Estimates for ideal, clean interfaces

## P6<sub>3</sub>/mmc Ti<sub>3</sub>Al (0001)/Fd-3m SrPd<sub>2</sub> (111)
ML-predicted r²SCAN+rVV10 results
interfacial work of separation: 2.62 J/m²

## Pbam PbZrO3(100) on Pm-3m CsPbCl3(110)
ML-predicted r²SCAN+rVV10 results
interfacial work of separation: 0.39 J/m²

## P4<sub>2</sub>/mnm TaO<sub>2</sub> (100)/R-3m Ba<sub>3</sub>V<sub>2</sub>O<sub>8</sub> (0001)
ML-predicted r²SCAN+rVV10 results
remark: this method failed a lab check: work of separation
interfacial work of separation: 0.45 J/m²

## Pbca HfO2(011) on P2/c YTaO4(001)
ML-predicted r²SCAN+rVV10 results
interfacial work of separation: 1.88 J/m²